Learned estimates of DFT results for possibly hypothetical materials (not calculations):

When TcCl2 [R3m, no. 160] is calculated with ML-HSE06+D3, the predicted energy gap is 1.76 eV.

When SiAs2 [Pnma, no. 62] is calculated with ML-DD-RSH-CAM with spin-orbit coupling, the predicted energy gap is 1.43 eV.

When YSn [P-1, no. 2] is calculated with ML-HSE06, the predicted energy gap is 0.00 eV.

We ran ML-HSE06 on Nb2S9 [P-1] and found that its predicted energy gap is 1.97 eV.